Estimates, from a fitted model

Columns: ML-estimated characteristic Debye temperature [K]; ML-estimated polycrystalline bulk modulus [GPa]; ML-estimated atomic volume [Å³]
La0.08Ce0.92: 130, 21.5, 33.4
Ta4.95Ba0.05PB2: 420, 262, 13.75
LaRh2P2 (P4/nmm): 350, 145, 16.84
Ba10Al3Cr6Si9: 250, 42.7, 26.4
SnO0.3Au4.7 (R32): 140, 122, 17.80
CeZn0.752Be0.048Sb2: 230, 66, 26.7
KRbWH6O6: 270, 26.9, 11.91
Si3PdAu: 310, 132, 16.38
AsBiMg3: 240, 48.3, 24.4
Zr5P2.3Ru0.7: 340, 141, 18.33
EuGdCuTe3: 180, 38.1, 29.2
Sb1.59Cr0.41Te3 (R-3m): 170, 37.5, 30.3
HfRu2: 310, 243, 16.01
Na7AsS6: 280, 25.3, 22.7
Ba6Sr8Cu3As6O8: 260, 56, 23.3
Hf5Ga0.53Si0.18Sn2.82: 270, 120, 21.0
SmOs2: 230, 202, 18.29
La2ScMnPd6: 210, 112, 18.66
CaIn10Os2 (Cmcm): 220, 72, 23.2
Mn3B: 570, 178, 9.98
Sm2GeC (P63/mmc): 300, 86, 21.5
Hf4PtMg: 230, 116, 20.9
Nd26Co8Al9: 190, 48.9, 26.1
Sr2MnCa2As2O2: 270, 58, 20.8
Au0.38Pt0.62Te2: 190, 57, 25.5
CuGa0.9In0.1Se2: 260, 65, 22.1
Hf0.96Si0.0212Ge0.0848Ga0.934: 310, 131, 18.12
BaBe13: 830, 89, 10.98
AlC2: 650, 135, 10.69
Bi2.97Ta0.03S3O2: 190, 63, 20.6
CaFe4Sn12 (Im-3): 270, 80, 21.0
W3N7: 380, 181, 12.39